ML-r²SCAN predicts that a-Fe₇₈Ta₇B₁₅ (remark: a learned potential made the glass; the modulus is about 15% above a fully relaxed glass's) has a Young's modulus E of 164 GPa. ML-HSE06 + spin-orbit coupling predicts that an In₀.₄₃₇₅Al₀.₅₆₂₅As₀.₈₁₂₅P₀.₁₈₇₅/InAlAs (12.5% In) heterostructure grown on InAs₀.₀₆₂₅P₀.₉₃₇₅(110) (remark: this method failed a lab check) has a valence-band edge of the first layer above that of the second layer of 0.02 eV. ML-HSE06 gives Hf1 N6 Re2 Te1 [C222₁] a predicted band gap Eg of 0.44 eV. ML-PBEsol predicts that the (001) facet of niobium carbide (NbC) [Pnma] has an E_vac − EF of 3.80 eV. ML-r2SCAN+rVV10 gives the Ni(001)/Ta₂C(0001) interface (remark: this method failed a lab check) a reversible work per unit area to separate the interface into two free surfaces of 5.75 J m-2. ML-r²SCAN predicts that amorphous SiO2/HfO2 with an oxide layer of 75% B and 25% Y (remark: a learned potential made the glass; this method failed a lab check; the HfO2 is largely crystalline) has a Vth change of -0.229 V. ML-r2SCAN+rVV10 predicts that a two-layer VFeTe₄ slab (remark: this method failed a lab check) has an energy per unit area required to separate the layers of 0.370 J m-2. an ML model of a dielectric-dependent hybrid + spin-orbit coupling predicts that β-Al1.25Ga0.75O3/β-In0.25Ga1.75O3 on β-Al0.5In0.25Sc1.25O3(010) (remark: this method failed a lab check) has a conduction-band edge of the second layer above that of the first layer of -1.57 eV. ML-r²SCAN gives Sc5Cd4 [P63/mcm] an ωp of 2.19 eV. ML-r²SCAN predicts that the VB₂/AlGaN₂(000-1) interface has a specific interfacial energy of 1.48 J m-2. ML-r²SCAN predicts that Sc1 Te3 [P2₁/m] has a room-temperature resistivity of 56 μΩ-cm. ML-r²SCAN predicts that Re1 S1 Se1(001) [P-1] has an E_vac − E_VBM of 5.45 eV. ML-r2SCAN, quasi-harmonic to first order gives Cu1 Nb2 [P4₂/mnm] a r2SCAN-calculated average linear thermal expansivity at T = 300 K of 7.7 ppm/°C. ML-r²SCAN gives Ag4 Ba6 Si27 [Immm] an ωp of 2.83 eV. ML-r²SCAN gives In3 Ni12 V1 [P4/mmm] a predicted band gap Eg of 0.00 eV. an ML model of the study of adsorption in HSE06 (starting from r2SCAN's structures) gives O4 Te1 Zn1(112) [Cmcm] a NH₃ adsorption energy (HSE06) of -1.39 eV. ML-r2SCAN+rVV10 predicts that amorphous Sn60W22Se18 oxide (remark: a learned potential made the glass) has an E_form of -1.76 eV per atom. an ML model of a learned potential predicts that melt-quenched amorphous As₂₁Te₂₅Se₅₄ has a mass density of 4.69 g/cm^3. ML-r2SCAN+rVV10 predicts that H16 Mn1 N5 O4 Si18 [P-1] has an electron effective mass m* of 6.5 mₑ. ML-r²SCAN predicts that Co1 Ge4 Ni2 S8 Se2 [P1] (remark: without LO-TO splitting) has a highest Γ-point phonon frequency of 380 cm^-1. ML-r²SCAN predicts that Al1 C2 Hf4 Zn1 [P-6m2] has an ωp of 3.96 eV. ML-r²SCAN gives Ge1 N7 Si2 Sr3 Ti1 [C2] (at 300 K) a lattice thermal conductivity without isotope scattering of 5.2 W m-1 K-1. ML-r2SCAN+rVV10 gives Cs1 Cu1 Na2 S2 [Pnnm] a mh* of 2.84 mₑ. ML-r2SCAN+rVV10 gives a two-layer Bi₃S₄ slab (remark: this method failed a lab check) an energy per unit area required to separate the layers of 0.317 J m-2. ML-r2SCAN+rVV10 predicts that As2 Ho2 Pt7 Te1 [C2/m] has a formation energy of -0.80 eV per atom. ML-r2SCAN with HSE06 band edges gives strontium incorporated on the barium sublattice in Al4 Ba1 O7 [Pnma] (in the growth that favours it most) (remark: further charges may be stable) a midgap formation energy of 0.32 eV. ML-r²SCAN predicts that Ir1 Si4 V1(100) [P2₁/m] has an E_vac − EF of 4.66 eV. ML-r²SCAN predicts that zinc indium selenide (ZnIn₂Se₄) [Fd-3m] has a high-frequency dielectric constant ε∞ of 8.2. ML-r²SCAN gives La2 O1 Sn1 Y1 [P4/mmm] a formation energy of -1.65 eV per atom. ML-r²SCAN predicts that Ir3In on amorphous HfO2 (remark: a learned potential made the glass) has an unrelaxed work of separation of 1.20 J m-2. ML-r²SCAN gives the HfAl/HfO₂ interface (remark: a learned potential made the glass; this method failed a lab check) an effective work function of 3.59 eV. ML-r²SCAN predicts that CaN2 [C2/c] has a formation energy of -0.68 eV per atom.